These calculated values have been blurred a little, so none is exact

[approximate HSE06] 4H-SiC, H at an interstitial site immediately neighbouring one C atom in an interstitial position: charge-conserving binding energy for C_i(0) + H_i(+1) → C_i–H_i(+1) = 2.36 eV
[approximate HSE06] wurtzite GaN, O_N-O_N pair: binding energy (positive if they attract) (between neutral defects) = -0.72 eV
[approximate HSE06] silicon, nearest-neighbour pair of one Ga atom in place of a host Si atom and an extra Cr atom between lattice sites: energy lowering upon pairing, Ga_Si(-1) + Cr_i(+1) → Ga_Si–Cr_i(0) = 0.4 eV
[approximate HSE06] crystalline InGaZnO4, with Ga and Zn ordered in rows, complex of one Mg atom in place of a host Zn atom and the Al-on-Ga substitution at nearest-neighbour separation: binding energy (Fermi level at the conduction band's bottom) = -0.05 eV